Estimates, from a fitted model

Columns: ML-estimated dielectric constant; ML-estimated Debye temperature [kelvins]; ML-estimated bulk modulus [gigapascals]; ML-estimated highest phonon frequency [THz]; ML-estimated Young's modulus [GPa]
Mg0.46Fe0.54O: 13.0, 605, 154, 15.8, 191
B2Cu0.8Zn0.2O4 (I4/mmm, #139): 6.9, 761, 180, 37.8, 251
BiSWAgO8: 27.4, 270, 67, 35.3, 74
AgI0.23Ta0.77O3: 72, 301, 114, 25.4, 121
Zn2Sb2Se7: 23.1, 186, 26.5, 7.81, 37.3
Ba2In0.25Fe0.75NbMo0.02O6.06: 40.0, 441, 153, 23.5, 198
BaGa2O4: 11.2, 356, 82, 24.2, 97
Se0.95S0.05: 11.0, 150, 14.7, 10.3, 24.2